Surrogate-model predictions

Formula  Functional  Remark  Work of separation [J/m²]
P42/mnm TaO2(110) on Fm-3m SrF2(110)  ML-estimated r2SCAN+rVV10  this method failed a lab check: work of separation  1.1
P42/mnm germanium dioxide (100) deposited on R-3m Sb2Te2Se(0001)  ML-estimated r2SCAN+rVV10  -  0.2
Fm-3m NaBr(100) on C2/c Ba2ZnO3(001)  ML-estimated r2SCAN+rVV10  -  0.5
Pm-3n niobium-germanium(100) deposited on Pm-3m FeNi3(110)  ML-estimated r2SCAN+rVV10  -  4.2
P63/mmc MgMoN2(0001) on Fm-3m K2SiF6(111)  ML-estimated r2SCAN+rVV10  -  0.8
Fm-3m copper(100) deposited on P63mc zinc oxide (10-10)  ML-estimated r2SCAN+rVV10  this method failed a lab check: work of separation  1.7
Pm-3m ErMg(111) on Pbcn W2C(010)  ML-estimated r2SCAN+rVV10  -  4.2
P6322 Ni3N(10-11) on F-43m BeTe(100)  ML-estimated r2SCAN+rVV10  this method failed a lab check: work of separation  2.6
Ga(010) on Re-ended ReB2(0001) (rhenium diboride structure)  ML-estimated r2SCAN+rVV10  this method has passed no lab check, and failed one on pairs that react  3.6
P21/m zirconium trisulfide (001) deposited on F-43m cadmium sulfide (110)  ML-estimated r2SCAN+rVV10  -  0.2
Ni(111) on HfO2(001) (tetragonal zirconia structure)  ML-estimated r2SCAN+rVV10  this method failed a lab check: a work of adhesion's change between two substrates  1.4
Fm-3m rhodium(100) deposited on P4/mmm NbIr(110)  ML-estimated r2SCAN+rVV10  -  5.7
P63mc aluminum nitride (0001)B deposited on P-3m1 platinum disulfide (0001)  ML-estimated r2SCAN+rVV10  -  0.9
Fm-3m lead fluoride (111) deposited on F-43m copper(I) chloride (100)  ML-estimated r2SCAN+rVV10  -  0.5
R-3m RbTbSe2(10-11) on P4/mmm K2PdCl4(111)  ML-estimated r2SCAN+rVV10  -  0.6
Im-3m Mo(110) on P63/mmc Hf(0001)  ML-estimated r2SCAN+rVV10  -  4.7